Estimates for ideal, clean interfaces

Compound & Method & Remark & Work of separation [J/m²] \\
\hline
Zr₃AlN (021) on SrPd₅ (10-10) & estimated r2SCAN+rVV10 & - & 4.76 \\
Pnna SnWO4(010) on R-3c CaCO3(10-11) & estimated r2SCAN+rVV10 & - & 0.6 \\
KMgF₃ (110) on Bi₂S₃ (100) & estimated r2SCAN+rVV10 & - & 0.45 \\
ScGe₂ (021) on Co₂FeAl (110) & estimated r2SCAN+rVV10 & - & 2.95 \\
NiAl (110) on PtSn (10-10) & estimated r2SCAN+rVV10 & - & 2.14 \\
FePt (100) on NdMg₂ (100) & estimated r2SCAN+rVV10 & - & 3.61 \\
Ag(001) on Ti-ended TiB2(0001) (aluminium diboride structure) & estimated r2SCAN+rVV10 & this method has passed no lab check, and failed one on pairs that react & 3.33 \\
Ni₃Ge (100) on InTaO₄ (010) & estimated r2SCAN+rVV10 & this method failed a lab check: work of separation & 2.18 \\
CuAu₃ (110) on Na (111) & estimated r2SCAN+rVV10 & - & 1.87 \\
ScSb (100) on V (100) & estimated r2SCAN+rVV10 & - & 3.13 \\
Nb (110) on Ge₂Sb₂Te₅ (0001) & estimated r2SCAN+rVV10 & this method failed a lab check: work of separation & 2.27 \\
NbAs (101) on HfTe₅ (010) & estimated r2SCAN+rVV10 & - & 0.7 \\
SrHg (110) on LaTaO₄ (001) & estimated r2SCAN+rVV10 & this method failed a lab check: work of separation & 1.24 \\
β-Co (100) on Ti₂O₃ (11-20) & estimated r2SCAN+rVV10 & - & 2.75 \\
R-3m Ba3Nb2O8(01-12) on Pnma LaInO3(100) & estimated r2SCAN+rVV10 & - & 1.26 \\
Ni₃Sn₄ (100) on ZnSnF₆ (01-12) & estimated r2SCAN+rVV10 & this method failed a lab check: work of separation & 0.75 \\
HfB₂ (10-11) on cubic CdSe (110) & estimated r2SCAN+rVV10 & this method failed a lab check: work of separation & 1.41 \\
P-62m TaN(10-10) on Cmcm ZrTe5(021) & estimated r2SCAN+rVV10 & - & 1.84 \\
P63/mmc V2AlC(0001) on Fm-3m NiO(100) & estimated r2SCAN+rVV10 & this method failed a lab check: work of separation & 1.64 \\
Ir(111) on WSi2(110) (molybdenum disilicide structure) & estimated r2SCAN+rVV10 & this method has passed no lab check, and failed one on pairs that react & 4.75 \\
P6422 TaSi2(0001) on I-42m Cu2ZnGeSe4(001) & estimated r2SCAN+rVV10 & this method failed a lab check: work of separation & 1.67 \\
P4/mmm MnAl(001) on P63/mmc AuSn(10-11) & estimated r2SCAN+rVV10 & - & 2.69 \\
Er (0001) on PtSi (100) & estimated r2SCAN+rVV10 & - & 4.07 \\
CuSe₂ (010) on Mo₃B₂ (100) & estimated r2SCAN+rVV10 & - & 3.5 \\